Estimates, from a fitted model

# ML-estimated v_L [km/s]; ML-estimated bulk modulus B [GPa]
ZnHgSi2As4: 4.61 77
LuFe0.96Co0.04Sb: 4.01 90
CoSbTe: 4.82 100
Ca3Fe6Re6As20: 5.0 130
NaCs2I3: 2.23 13
Ho3FeO6 [#12]: 5.8 160
CsHgSb: 2.44 20
K2Si0.02SnP1.98: 3.60 23